Na(110) bonded to LiF(110) was studied in ML-r2SCAN+rVV10 with HSE06 band edges, where its electron barrier equals 4.3 eV.

Nb(110) bonded to InTaO4(−111) was studied in ML-r2SCAN+rVV10 with HSE06 band edges, where its electron barrier equals 1.4 eV.

Pt3Sn(111) bonded to KBr(001) was studied in ML-r2SCAN+rVV10 with HSE06 band edges, where its electron barrier equals 3.0 eV.

Hf(0001) on Li2O(110) (antifluorite structure) was studied in ML-r2SCAN+rVV10 with HSE06 band edges, where its electron barrier equals 2.4 eV.